Surrogate-model predictions

* quartz-type GeO2, Nb-on-Ge substitution neighboring an O vacancy: ML-estimated DFT-HSE06 binding energy (positive if they attract) (Fermi level at the conduction band's bottom) 0.35 eV
* AlN, Li-on-Al substitution neighboring a Ta-on-Al substitution: ML-DFT-HSE06 (remark: shallow levels aren't counted) transition level above valence band (+2/+1) 0.18 eV
* ZrO2 (space group P42/nmc), In migration by the interstitial mechanism, tetragonal, charge +1: estimated DFT-r2SCAN migration barrier 1.38 eV
* hafnon (HfSiO4), N-on-O substitution neighboring a Cl interstitial defect: ML-estimated DFT-HSE06 (remark: shallow levels aren't counted) transition level above valence band (+2/+1) 1.49 eV
* monoclinic HfO2 (space group P21/c), Mo on Hf's site next to Sr on Hf's site: ML-DFT-HSE06 (remark: shallow levels aren't counted) transition level above valence band (-1/-2) 3.75 eV
* MgO, F-on-O substitution neighboring a Sn-on-Mg substitution: ML-estimated DFT-HSE06 (remark: shallow levels aren't counted) transition level below conduction band (+3/+1) 2.85 eV
* zinc-blende GaAs (space group F-43m), F on As's site next to N on As's site: ML-DFT-HSE06 binding energy (positive if they attract) (F_As(-2) + N_As(0) → F_As–N_As(-2)) 0.46 eV
* cubic Y2O3 (space group Ia-3), Ta on Y's site next to interstitial Na: ML-predicted DFT-HSE06 binding energy (positive if they attract) (Ta_Y(+2) + Na_i(+1) → Ta_Y–Na_i(+3)) -0.24 eV
* ceria (CeO2) (space group Fm-3m), Lu on Ce's site next to interstitial Ni: ML-predicted DFT-HSE06 (remark: shallow levels aren't counted) transition level above valence band (+2/+1) 1.11 eV
* h-BN (space group P6_3/mmc), Sr-on-B substitution neighboring a Sr-on-B substitution: surrogate DFT-HSE06 binding energy (positive if they attract) (Fermi level at the conduction band's bottom) 0.15 eV
* rutile SnO2, Ca-on-Sn substitution neighboring a Mn-on-Sn substitution: estimated DFT-HSE06 (remark: shallow levels aren't counted) transition level above valence band (-1/-2) 2.09 eV
* beta-Ga2O3, Ni-on-Ga substitution neighboring the O self-interstitial: ML-predicted DFT-HSE06 binding energy (positive if they attract) (between neutral defects) 0.85 eV